formula, space group, case, method, remark, result
rhombohedral ScAsO3, #160, -, ML-HSE06 hybrid DFT, -, high-frequency dielectric constant ε∞ 3.47
monolayer SnO on HfTe2, -, -, ML-r2SCAN+rVV10 with HSE06 band edges, this method failed a lab check, Schottky barrier to the conduction band 2.63 eV
"amorphous Si–Ca–Y–O–N (28.1 at.% Si, 6.6 at.% Ca, 6.6 at.% Y, 30.5 at.% O and 28.2 at.% N)", -, -, ML-r2SCAN+rVV10, a learned potential made the glass, Young's modulus (Y) 127 GPa
Sc6InGa5, Cmmm, -, ML-r2SCAN meta-GGA, -, estimated E_gap 0.00 eV
MgCdSe2, I-42d, "(110) surface, from the bulk band edges", ML-r2SCAN+rVV10, -, ionization energy 6.33 eV
tetragonal Pr2GeN, #127, -, ML-r2SCAN+rVV10, -, bulk modulus B 90 GPa
Rh(111) coating on MgTiO3(10−14) (ilmenite type), -, -, ML-r2SCAN+rVV10, this method failed a lab check, interfacial work of separation 1.26 J/m²
H solute in Ru at 600 K, -, -, ML-r2SCAN meta-GGA, -, grain boundary segregation free energy -0.50 eV
tetragonal LaFe2Pt4, #139, -, ML-r2SCAN meta-GGA, -, shear modulus of elasticity 47.3 GPa
orthorhombic TiSnO4, #65, point defect Cr_Ti, "an ML model of the study of a defect (r2SCAN, against HSE06's band edges)", further charges may be stable, "defect formation energy E_f (EF at midgap, most favorable chemical potentials) 0.39 eV"
amorphous GeSbTeS (atomic ratio Ge:Sb:Te:S = 13:12:4:71), -, -, ML-r2SCAN with HSE06's shift, a learned potential made the glass; this method failed a lab check, estimated band gap energy by the Tauc method 1.92 eV
trigonal Ta3NbNi4Sb4S24, #149, -, ML-r2SCAN+rVV10, -, bulk modulus B 31.9 GPa